# Learned estimates of DFT results for real and hypothetical materials

## C in Pd at 700 K
ML-r2SCAN meta-GGA results
free energy of grain boundary segregation: -0.23 eV

## C in W at 600 K
ML-r2SCAN meta-GGA results
free energy of grain boundary segregation: -2.84 eV

## Fe impurity in Mo at T = 600 K
ML-r2SCAN meta-GGA results
free energy of grain boundary segregation: -0.63 eV

## Sr impurity in Cu at T = 400 K
ML-r2SCAN meta-GGA results
free energy of grain boundary segregation: -2.00 eV

## O in Ta at 550 K
ML-r2SCAN meta-GGA results
free energy of grain boundary segregation: -1.39 eV

## H in Al at 900 K
ML-r2SCAN meta-GGA results
free energy of grain boundary segregation: -0.18 eV

## H impurity in Ni at T = 900 K
ML-r2SCAN meta-GGA results
free energy of grain boundary segregation: -0.26 eV

## La impurity in Pd at T = 900 K
ML-r2SCAN meta-GGA results
free energy of grain boundary segregation: -0.88 eV

## Au impurity in Cu at T = 500 K
ML-r2SCAN meta-GGA results
free energy of grain boundary segregation: -0.33 eV

## B impurity in Al at T = 700 K
ML-r2SCAN meta-GGA results
free energy of grain boundary segregation: -0.78 eV

## F impurity in Al at T = 700 K
ML-r2SCAN meta-GGA results
free energy of grain boundary segregation: -0.74 eV

## S impurity in Ni at T = 800 K
ML-r2SCAN meta-GGA results
free energy of grain boundary segregation: -1.20 eV